These calculated values have been blurred a little, so none is exact

According to approximate HSE06, the Zr–Cu complex (Zr_Hf–Cu_i) in baddeleyite-type hafnium oxide has a pairing energy (Zr_Hf (q = 0) + Cu_i (q = -1) ⇌ (Zr_Hf–Cu_i) (q = -1), positive if bound) of 0.29 eV.
At the approximate HSE06 level, S diffusing interstitially in 3C-silicon carbide (+2 charge state) shows an E_m (3D) of 2.34 eV.
At the approximate HSE06 level, the C–N complex (CO–NO) in corundum (alumina) shows a pairing energy (neutral defects, positive if bound) of 2.03 eV.